Approximate values from a learned model for real and hypothetical materials (not first-principles results).

monoclinic SnZn2AlCsCl10 (space group P2_1, no. 4); ML-r2SCAN+rVV10; average electron effective mass: 2.74 m_0
tetragonal PbTiO3(210) covered by cubic NbN(100); ML-r2SCAN+rVV10 (remark: this method failed a lab check); work of separation W_sep: 1.75 J/m²